Machine-learning estimates, not calculations

3C-SiC, K_Si-Pt_Si pair by ML-estimated HSE06 => fixed-charge binding energy for K_Si(-1) + Pt_Si(0) → K_Si–Pt_Si(-1) 0.92 eV